ML estimates (not simulated directly):

| formula | symmetry | case | theory | remark | trap level E_t − E_v (0/-) [eV] |
|---|---|---|---|---|---|
| Ag2Bi2Te3S | C2 | vacant silver site (Va_Ag) | ML-r2SCAN+rVV10 with HSE06 band edges | further charges may be stable | 0.0 |